These calculated values have been blurred a little, so none is exact.

In the case of the Sb_Ge–S_Ge complex in α-germanium, the binding energy of the complex (energy cost of separating the pair) for p-type limit, E_F = E_v from approximate HSE06 is -0.29 eV.
When the V_Ge–F_O complex in α-quartz germanium oxide (P3_121) (remark: F_O–v_Ge(+1) can rearrange into a lower defect; F_O–v_Ge can rearrange into a lower defect; v_Ge can rearrange into a lower defect) is treated with approximate HSE06, the binding energy of the complex (energy cost of separating the pair) for F_O^{+1} + V_Ge^{0} → (F_O–V_Ge)^{+1} is 2.50 eV.
Here the binding energy of the complex (energy cost of separating the pair) for Si_Zr^{0} + O_i^{-2} → (Si_Zr–O_i)^{-2} for the O_i–Si_Zr complex in m-zirconium oxide is given by approximate r²SCAN as 0.79 eV.
Applied to the O_i–H_i complex in cubic yttrium(III) oxide (Ia-3), approximate PBE0 gives the binding energy of the complex (energy cost of separating the pair) for H_i^{+1} + O_i^{0} → (H_i–O_i)^{+1} as about -0.01 eV.
In approximate PBE0, the binding energy of the complex (energy cost of separating the pair) for Ca_Y^{-1} + N_O^{+2} → (Ca_Y–N_O)^{+1} associated with the N_O–Ca_Y complex in cubic yttrium(III) oxide (Ia-3) is about 0.43 eV.
Question: For Cl on S's site next to P on S's site in 2H-MoS2 (P63/mmc), what is the binding energy of the complex (energy cost of separating the pair) for p-type limit, E_F = E_v in approximate HSE06? Answer: about 0.4 eV.
The predicted binding energy of the complex (energy cost of separating the pair) for Fermi level at the host's own trapped hole's level for Mg on Zr's site next to Mg on Zr's site in monoclinic ZrO2 (P21/c) (remark: the host may rearrange around Mg_Zr–Mg_Zr(0); the host may rearrange around Mg_Zr(+2)), using approximate HSE06, is 0.12 eV.
Here the binding energy of the complex (energy cost of separating the pair) for Cl_O^{+1} + Zr_Al^{0} → (Cl_O–Zr_Al)^{+1} for the Zr_Al–Cl_O complex in alpha-aluminium oxide (R-3c) is given by approximate HSE06 as 0.35 eV.
For N on O's site next to Ti on Hf's site in monoclinic HfO2 (P21/c), the binding energy of the complex (energy cost of separating the pair) for N_O^{-1} + Ti_Hf^{-2} → (N_O–Ti_Hf)^{-3} at the approximate HSE06 level of theory is about -0.84 eV.
